Estimates for ideal, clean interfaces

Ti(0001)–YTaO4(010) (M′-fergusonite type) interface by ML-predicted r²SCAN+rVV10 (remark: this method failed a lab check: a work of adhesion's change between two substrates) => work of separation (WoS) 2.18 J/m2
Na3OCl(110) (Pm-3m)/GaS(0001) (P6_3/mmc) by ML-predicted r²SCAN+rVV10 => work of interfacial separation 0.3 J/m2
CuAu(101) on MgF2(100) (rutile structure) by ML-predicted r²SCAN+rVV10 (remark: this method failed a lab check: a work of adhesion's change between two substrates) => work of separation (WoS) 0.39 J/m2
LaZn(110) (Pm-3m)/KAgO(110) (I4/mmm) by ML-predicted r²SCAN+rVV10 (remark: this method failed a lab check: work of separation) => work of interfacial separation 1.6 J/m2
Mo3Ga(100) (Pm-3n)/RuAl(100) (Pm-3m) by ML-predicted r²SCAN+rVV10 => work of interfacial separation 5.93 J/m2
ZrAl3(001) (I4/mmm)/LaOBr(001) (P4/nmm) by ML-predicted r²SCAN+rVV10 (remark: this method failed a lab check: work of separation) => work of interfacial separation 0.58 J/m2
Cd(0001)–Li2O(111) (antifluorite type) interface by ML-predicted r²SCAN+rVV10 (remark: this method failed a lab check: a work of adhesion's change between two substrates) => work of separation (WoS) 0.46 J/m2
VFeSb(110) (F-43m)/CaCd2Sb2(0001) (P-3m1) by ML-predicted r²SCAN+rVV10 => work of interfacial separation 1.56 J/m2
Ru(0001)–YB2(10−11) (aluminium diboride type) interface by ML-predicted r²SCAN+rVV10 (remark: this method has passed no lab check, and failed one on pairs that react) => work of separation (WoS) 3.93 J/m2
F-43m GaP(110) on F-43m TmNiSb(110) by ML-predicted r²SCAN+rVV10 => work of interfacial separation 1.58 J/m2
P6/mmm LaCu2(0001) on Fm-3m ZrO2(111) by ML-predicted r²SCAN+rVV10 (remark: this method failed a lab check: work of separation) => work of interfacial separation 1.14 J/m2
Pnnm CuSe2(101) on Im-3m Cs(100) by ML-predicted r²SCAN+rVV10 => work of interfacial separation 1.42 J/m2
ZrSiS(001) (P4/nmm)/Co2MnSi(211) (Fm-3m) by ML-predicted r²SCAN+rVV10 => work of interfacial separation 1.52 J/m2
Ce(001)–VSi2(0001) (C40 type) interface by ML-predicted r²SCAN+rVV10 (remark: this method has passed no lab check, and failed one on pairs that react) => work of separation (WoS) 2.97 J/m2
P-3m1 Sc2C(10-10) on Fm-3m TiN(100) by ML-predicted r²SCAN+rVV10 => work of interfacial separation 1.46 J/m2
Pm-3m NiAl(110) on P63/mmc PtSn(10-10) by ML-predicted r²SCAN+rVV10 => work of interfacial separation 2.14 J/m2